Calculated results with some random noise added

Formula & Space group & System & Method & Remark & Result \\
\hline
4H-SiC & P63mc & O_C-V_Si complex & approximate HSE06 & v_Si can rearrange into a lower defect & pair binding energy (O_C(0) + v_Si(-1) → O_C–v_Si(-1)) 4.87 eV \\
β-Ga2O3 & C2/m & Be on Ga's site next to Zn on Ga's site & approximate HSE06 & - & binding energy for E_F pinned at the conduction band's bottom -0.19 eV \\
crystalline InGaZnO4, with Ga and Zn ordered in rows & - & F atom occupying an O site next to Hf at an In site & approximate HSE06 & - & binding energy (positive if they attract) (Fermi level at mid-gap) -0.19 eV \\
monoclinic HfO2 & P21/c & Al_Hf-La_Hf pair & approximate HSE06 & the host may rearrange around Al_Hf–La_Hf(0) & fixed-charge binding energy for Al_Hf(0) + La_Hf(0) → Al_Hf–La_Hf(0) 2.25 eV \\
hexagonal La2O3 & - & hydrogen interstitial beside germanium on the lanthanum site & approximate HSE06 & - & association energy for Ge_La(+1) + H_i(+1) → Ge_La–H_i(+2) 0.61 eV \\
silicon & - & Sb on Si's site next to interstitial Si & approximate HSE06 & - & binding energy (positive if they attract) (between neutral defects) 0.28 eV \\
α-quartz SiO2 & - & C occupying one O site directly beside substitutional Ge on the Si site & approximate HSE06 & C_O–Ge_Si can rearrange into a lower defect & binding energy of the pair in charge state -2 0.79 eV \\
corundum (Al2O3) & - & Zr_Al substitutional defect directly beside Ti at a site normally held by Al & approximate HSE06 & - & binding energy at E_F = the conduction band's bottom 0.95 eV \\
HfZrO4 & Pc & W on Hf's site next to a vacancy of Zr, an ordered alloy & approximate HSE06 & the host may rearrange around W_Hf–v_Zr(+1); the host may rearrange around v_Zr(-1); v_Zr can rearrange into a lower defect; a level of W_Hf–v_Zr may be missing & defect-pair binding energy for W_Hf(+2) + v_Zr(-1) → W_Hf–v_Zr(+1) 1.12 eV \\
wurtzite GaN & P63mc & Sn substituting for Ga as a nearest neighbour of the Mn_Ga substitutional defect & approximate HSE06 & - & charge-neutral pair binding energy 1.97 eV \\
rhombohedral LaAlO3 & R-3c & F_O-Mg_Al complex & approximate HSE06 & - & neutral complex dissociation energy 5.62 eV \\
wurtzite AlN & P63mc & Mg_Al-S_N complex & approximate HSE06 & - & binding energy (attraction positive) for Mg_Al(-1) + S_N(+1) → Mg_Al–S_N(0) 0.73 eV \\
zinc-blende GaAs & F-43m & nearest-neighbour configuration of As on the Ga sublattice and the V_Ga defect & approximate HSE06 & As_Ga–v_Ga can rearrange into a lower defect; v_Ga can rearrange into a lower defect & binding energy with the Fermi level at mid-gap 1.67 eV \\